{"compound": "tetragonal Ba4Ra2AgP2 (001) surface", "space_group": "P4/mmm, #123", "method": "ML-r²SCAN", "E_ads(F) from r2SCAN [eV]": -3.04}
{"compound": "trigonal PmMn2O6 (0001) surface", "space_group": "P-31m, #162", "method": "ML-RPBE", "E_ads(O) from RPBE [eV]": 2.77}
{"compound": "Ca3SbN", "space_group": "Pm-3m", "system": "(111) surface", "method": "an ML model of the study of adsorption in HSE06 (starting from r²SCAN's structures)", "adsorption energy E_ads of OH calculated with the HSE06 hybrid functional [eV]": -1.65}
{"compound": "Y3Cu2Mo5As5", "space_group": "Imm2", "system": "(001) surface", "method": "ML-RPBE", "E_ads(N) from RPBE [eV]": -0.24}
{"compound": "Ti4VSiTe2", "space_group": "I4/mcm", "system": "(100) surface", "method": "ML-RPBE", "E_ads(H) from RPBE [eV]": -0.94}
{"compound": "Ca2C2I", "space_group": "P-1", "system": "(01-1) surface", "method": "an ML model of the study of adsorption in HSE06+D4 (starting from r²SCAN+rVV10's structures)", "ΔE_H* (HSE06+D4) [eV]": -0.17}
{"compound": "monoclinic FeGe5Mo4Pd6 (021) surface", "space_group": "Cm, #8", "method": "an ML model of the study of adsorption in HSE06+D4 (starting from r²SCAN's structures)", "ΔE_O* (HSE06+D4) [eV]": -0.60}
{"compound": "tetragonal BeGeSb2 (213) surface", "space_group": "I-42d, #122", "method": "an ML model of the study of adsorption in HSE06 (starting from r²SCAN+rVV10's structures)", "E_ad of O using HSE06 [eV]": -0.51}
{"compound": "monoclinic Ti3Pd2AuSiN2 (001) surface", "space_group": "P2/m, #10", "method": "ML-r²SCAN", "E_ads(F) from r2SCAN [eV]": -0.38}
{"compound": "rhombohedral Hf2BeNi3 (0001) surface", "space_group": "R-3m, #166", "method": "an ML model of the study of adsorption in HSE06+D4 (starting from r²SCAN's structures)", "OH adsorption energy (HSE06+D4) [eV]": -1.97}
{"compound": "trigonal BaFeCu5Sn2 (01-12) surface", "space_group": "P-3, #147", "method": "an ML model of the study of adsorption in HSE06+D4 (starting from r²SCAN's structures)", "CO adsorption energy (HSE06+D4) [eV]": -1.61}
{"compound": "Co5Au3", "space_group": "Cmmm", "system": "(221) surface", "method": "ML-r²SCAN", "H2O adsorption energy using the regularized-restored SCAN (r²SCAN) functional [eV]": -0.41}
{"compound": "rhombohedral PtCu5Sn (0001) surface", "space_group": "R-3m, #166", "method": "ML-RPBE", "E_ads(S) from RPBE [eV]": -0.73}
{"compound": "tetragonal EuCo2Si2 (114) surface", "space_group": "I4/mmm, #139", "method": "ML-r²SCAN", "E_ads(O) from r2SCAN [eV]": -1.83}
{"compound": "rhombohedral Pt3Se4 (0001) surface", "space_group": "R-3m, #166", "method": "ML-BEEF-vdW, on RPBE's structures", "BEEF-vdW adsorption energy of OOH [eV]": 4.42}
{"compound": "cubic LaYPtAg (110) surface", "space_group": "F-43m, #216", "method": "an ML model of the study of adsorption in HSE06+D4 (starting from r²SCAN's structures)", "ΔE_H* (HSE06+D4) [eV]": -0.75}
{"compound": "MoMn4Ru", "space_group": "F-43m", "system": "(110) surface", "method": "ML-r²SCAN", "E_ads(N) from r2SCAN [eV]": -1.79}
{"compound": "monoclinic Al2Te2Se (10-1) surface", "space_group": "Pm, #6", "method": "ML-RPBE", "E_ads(C) from RPBE [eV]": 4.19}
{"compound": "cubic CaHf20Nb6N27 (100) surface", "space_group": "Fm-3m, #225", "method": "ML-RPBE", "E_ads(H) from RPBE [eV]": -0.51}
{"compound": "orthorhombic BiCu2SbSe4 (110) surface", "space_group": "Pmn2_1, #31", "method": "an ML model of the study of adsorption in HSE06+D4 (starting from r²SCAN's structures)", "CO adsorption energy (HSE06+D4) [eV]": -0.59}
{"compound": "monoclinic LaScC2 (001) surface", "space_group": "P2/m, #10", "method": "ML-RPBE", "E_ads(N) from RPBE [eV]": -1.22}
{"compound": "trigonal CaCuNiTe3 (11-20) surface", "space_group": "P3m1, #156", "method": "an ML model of the study of adsorption in HSE06+D4 (starting from r²SCAN's structures)", "CO adsorption energy (HSE06+D4) [eV]": -1.14}
{"compound": "monoclinic C7H9NOS (10-2) surface", "space_group": "P2_1/c, #14", "method": "an ML model of the study of adsorption in HSE06 (starting from r²SCAN+rVV10's structures)", "adsorption energy E_ads of COOH calculated with the HSE06 hybrid functional [eV]": 0.27}
{"compound": "Ti2Fe3Ge", "space_group": "P63/mmc", "system": "(10-10) surface", "method": "ML-RPBE", "E_ads(H) from RPBE [eV]": -0.80}
{"compound": "orthorhombic Ti8Al4VMo6Pd15 (112) surface", "space_group": "Pmm2, #25", "method": "ML-r²SCAN", "CO adsorption energy using the regularized-restored SCAN (r²SCAN) functional [eV]": -2.38}
{"compound": "hexagonal Ba2TaMg (0001) surface", "space_group": "P6_3/mmc, #194", "method": "ML-RPBE", "OH adsorption energy using the revised PBE functional of Hammer, Hansen and Nørskov [eV]": -1.85}
{"compound": "monoclinic Co7Ni2 (010) surface", "space_group": "P2_1/m, #11", "method": "an ML model of the study of adsorption in HSE06+D4 (starting from r²SCAN+rVV10's structures)", "ΔE_S* (HSE06+D4) [eV]": -2.27}
{"compound": "hexagonal LiPb3S6 (0001) surface", "space_group": "P6_322, #182", "method": "ML-r²SCAN", "OOH adsorption energy using the regularized-restored SCAN (r²SCAN) functional [eV]": 4.05}
{"compound": "orthorhombic La2In3 (010) surface", "space_group": "Cmce, #64", "method": "ML-r²SCAN", "E_ads(Cl) from r2SCAN [eV]": -2.59}
{"compound": "hexagonal W9Au3C8 (11-22) surface", "space_group": "P-6m2, #187", "method": "ML-r²SCAN", "E_ads(H) from r2SCAN [eV]": -1.01}
{"compound": "orthorhombic Sr3BSbN2 (001) surface", "space_group": "P2_12_12_1, #19", "method": "ML-RPBE", "E_ads(C) from RPBE [eV]": 4.00}
{"compound": "Ag2HgGeTeSe3", "space_group": "Cm", "system": "(010) surface", "method": "an ML model of the study of adsorption in HSE06 (starting from r²SCAN+rVV10's structures)", "E_ad of S using HSE06 [eV]": 0.54}